# Estimates from a network trained on simulations

When Sc0.7Mg0.3O1.35 on top of Ge is calculated with ML-r2SCAN with hybrid band edges (remark: a learned potential made the glass; this method failed a lab check), the CBM of Sc0.7Mg0.3O1.35 relative to Ge is 2.7 eV. When Pd4Ir3Fe4Ga2Zn (001) [No. 2] is calculated with ML-r2SCAN, the specific surface energy is 1.6 J/m². We ran ML-r2SCAN on La4Mg12Al3Co2Ge9 [P-4m2] and found that its modulus of elasticity in shear is 48 GPa. When MnTi4Se8 [C2/m] is calculated with ML-HSE06, the estimated bandgap energy is 0.0 eV. We ran ML-RPBE on Ni2Co2SbGe6 (0001) [No. 160] and found that its DFT-RPBE OH adsorption energy is 0.4 eV. We ran ML-r2SCAN+rVV10 on UHSAt [R3m] and found that its estimated bandgap energy is 0.2 eV. We ran ML-r2SCAN+rVV10 with HSE06 band edges on cubic NiAl(111) on top of trigonal HfS2(0001) (remark: this method failed a lab check) and found that its n-type barrier height is 0.2 eV. When Cr3Mn4YO20 [No. 15] is calculated with ML-r2SCAN+U and HSE06, the total (electronic + ionic) dielectric constant is 10.